Neural-network predictions for real and hypothetical materials (not simulated directly):

amorphous La51Hf35W14 oxide
functional: ML-r2SCAN with HSE06's shift
remark: a learned potential made the glass; this method failed a lab check
predicted Tauc gap: 4.5 eV

Hg0.375Cd0.125Mg0.5Te/Al0.875Ga0.125Sb on CdTe(110)
functional: ML-HSE06+SOC
remark: this method failed a lab check
electron barrier from the first layer into the second: 0.2 eV

a-La$_{33}$Sb$_{25}$Te$_{20}$H$_{22}$
functional: ML-r2SCAN
remark: a learned potential made the glass
static dielectric constant: 24

NiGa$_{2}$TeO$_{6}$ [P222$_{1}$, no. 17], (201)-oriented surface
functional: ML-r2SCAN+U+rVV10
surface energy: 1.2 J/m²